Estimates, from a fitted model

For each compound: ML-estimated band gap energy [electronvolts]; ML-estimated energy of formation [eV/atom]; ML-estimated highest Raman-active frequency [cm⁻¹]; ML-estimated Debye temperature [K]
Cu2Zn0.89Cd0.11SnS4 1.49 -0.59 356 303
FeBi3.8Sn0.2S7 0.68 -0.37 314 204
Ag2HgSbTe4 (I-42m) 0.33 -0.11 168 135
LaNaO10W4 1.10 -2.37 830 376
SrGe0.8Ni0.2O3 2.95 -2.50 886 402
OS2Sm2 2.86 -2.95 444 297
Eu0.85Sr0.15Cu2GeS4 (P3_121, #152) 2.24 -0.98 392 286
Mg(BiTe3)2 0.33 -0.34 203 159
SrHf0.6Ti0.4O3 3.61 -3.59 810 484
Br17C4Pr3 3.72 -0.97 716 132
Cu6NbNiS3Te5 0.58 -0.34 350 226
AsCsH4O5 5.40 -1.36 2692 233
CrFeB0.3Bi1.7O6 2.05 -1.75 882 355
NaNdAl0.24Ga3.76Se8 2.49 -1.10 342 216
HfS1.6Te0.4 1.13 -1.63 321 215
Bi4Eu3O9 1.65 -2.17 539 244
Cd2Cu3RbS5 1.28 -0.62 363 233
CuNiPtS4 0.38 -0.41 381 303
CsSc3GeS6Cl2 2.51 -1.80 466 269
NdPSe4 2.01 -1.04 445 203
Cl7FeSb (P1, #1) 2.19 -0.94 378 160
Ca0.18Pr1.82CoO4 2.68 -2.97 672 393
Cd3Ag3BAs6O21 3.27 -1.39 1032 316
Rb3In0.82Sb1.18Br9 2.44 -1.33 212 132
CuGeHfO5 3.11 -2.35 900 409
YBrO4 (I41/a) 4.80 -1.52 754 370
TbP2BiO8 (I41/amd) 4.63 -2.67 1094 399
Ag3FeKSe3 1.10 -0.45 243 154
NbCuS0.04O2.96 1.75 -2.16 863 330
As2BaMg2 1.55 -1.09 272 318
AlCrO7P 2.67 -2.37 1264 444
CsF0.95Br0.05 9.13 -2.85 154 172